Estimated by a model fitted to DFT

barium bromide (001) [Pnma]/BaMg2Bi2 (0001) [P-3m1]
functional: ML-estimated r2SCAN+rVV10
work of separation: 0.69 J m⁻²

Gd2BiO2 (101) [I4/mmm]/tungsten (110) [Im-3m]
functional: ML-estimated r2SCAN+rVV10
work of separation: 2.42 J m⁻²

thorium (100) [Fm-3m]/molybdenum (100) [Im-3m]
functional: ML-estimated r2SCAN+rVV10
work of separation: 3.87 J m⁻²

AgMg(110) on KCl(110) (rock salt structure)
functional: ML-estimated r2SCAN+rVV10
remark: this method failed a lab check: a work of adhesion's change between two substrates
work of separation: 0.37 J m⁻²

F-43m TmNiSb(110) on Ama2 Sr2SnS4(100)
functional: ML-estimated r2SCAN+rVV10
work of separation: 1.13 J m⁻²

Cd(0001) on HfSi(111) (FeB structure)
functional: ML-estimated r2SCAN+rVV10
remark: this method has passed no lab check, and failed one on pairs that react
work of separation: 1.62 J m⁻²

P63/m Nb3Se4(10-10) on Pa-3 PtP2(110)
functional: ML-estimated r2SCAN+rVV10
remark: this method failed a lab check: work of separation
work of separation: 1.46 J m⁻²

tungsten carbide (10-11) [P-6m2]/magnesium bromide (0001) [P-3m1]
functional: ML-estimated r2SCAN+rVV10
remark: this method failed a lab check: work of separation
work of separation: 0.38 J m⁻²

Nb3Te (110) [Pm-3n]/lanthanum fluoride selenide (0001) [P63/mmc]
functional: ML-estimated r2SCAN+rVV10
remark: this method failed a lab check: work of separation
work of separation: 1.32 J m⁻²

Cmcm Hf3AlN(001) on Fm-3m NaCl(110)
functional: ML-estimated r2SCAN+rVV10
remark: this method failed a lab check: work of separation
work of separation: 0.7 J m⁻²

P63/mmc Hf3Al3C5(0001) on Pm-3m RuAl(110)
functional: ML-estimated r2SCAN+rVV10
work of separation: 3.62 J m⁻²

Ni3Sn4 (100) [C2/m]/Ba2TiSi2O8 (110) [P4bm]
functional: ML-estimated r2SCAN+rVV10
remark: this method failed a lab check: work of separation
work of separation: 1.25 J m⁻²

interface between strontium (111) and Al-terminated aluminium diboride-type aluminum diboride (0001)
functional: ML-estimated r2SCAN+rVV10
remark: this method has passed no lab check, and failed one on pairs that react
work of separation: 1.42 J m⁻²

lead (100) [Fm-3m]/zirconium trialuminide (001) [I4/mmm]
functional: ML-estimated r2SCAN+rVV10
work of separation: 1.37 J m⁻²

Pm-3m SrTl(110) on Fd-3m ZnGa2O4(110)
functional: ML-estimated r2SCAN+rVV10
remark: this method failed a lab check: work of separation
work of separation: 1.52 J m⁻²

PdCoO2 (01-12) [R-3m]/SrSn (001) [Cmcm]
functional: ML-estimated r2SCAN+rVV10
work of separation: 1.5 J m⁻²

TmAu (111) [Pm-3m]/ThRh3 (111) [Pm-3m]
functional: ML-estimated r2SCAN+rVV10
work of separation: 3.07 J m⁻²

titanium diboride (10-11) [P6/mmm]/zinc gallate (110) [Fd-3m]
functional: ML-estimated r2SCAN+rVV10
remark: this method failed a lab check: work of separation
work of separation: 1.89 J m⁻²

interface between osmium (0001) and Al-terminated γ-LiAlO2-type lithium aluminate (101)
functional: ML-estimated r2SCAN+rVV10
remark: this method failed a lab check: a work of adhesion's change between two substrates
work of separation: 1.72 J m⁻²

diyttrium carbide (10-14) [R-3m]/technetium (10-10) [P63/mmc]
functional: ML-estimated r2SCAN+rVV10
work of separation: 3 J m⁻²

Be(0001) on Y-ended YB2(11−21) (aluminium diboride structure)
functional: ML-estimated r2SCAN+rVV10
remark: this method has passed no lab check, and failed one on pairs that react
work of separation: 1.71 J m⁻²

tantalum ditelluride (20-1) [C2/m]/lanthanum oxyselenide (0001) [P-3m1]
functional: ML-estimated r2SCAN+rVV10
remark: this method failed a lab check: work of separation
work of separation: 0.46 J m⁻²

MgPd (110) [Pm-3m]/copper (100) [Fm-3m]
functional: ML-estimated r2SCAN+rVV10
work of separation: 2.73 J m⁻²

calcium fluoride (111) [Fm-3m]/cesium tellurium bromide (111) [Fm-3m]
functional: ML-estimated r2SCAN+rVV10
work of separation: 0.25 J m⁻²